## Al2SnBi2Te6 (P1, triclinic)
ML-r2SCAN+rVV10 results
zero-point energy correction: 22.0 meV/atom

## Y2Hf2O5S2 (P-1)
ML-DFT-r2SCAN results
zero-point energy correction: 57.3 meV/atom

## CrGe2 (P6_222, hexagonal)
ML-DFT-r2SCAN results
zero-point energy correction: 33.0 meV/atom

## Na3BiSiO5 (Pna2_1, orthorhombic)
ML-DFT-r2SCAN results
zero-point energy correction: 64.4 meV/atom

## In3C2 (P4/mmm, tetragonal)
ML-DFT-r2SCAN results
zero-point energy correction: 55.0 meV/atom

## Ti4P3N (Pm-3m, cubic)
ML-DFT-r2SCAN results
zero-point energy correction: 53.3 meV/atom

## Ba3SnGe2 (C2)
ML-DFT-r2SCAN results
zero-point energy correction: 17.1 meV/atom

## ordered Ta0.5Nb0.5O2 (Cmmm, orthorhombic)
ML-r2SCAN+rVV10 results
zero-point energy correction: 66.4 meV/atom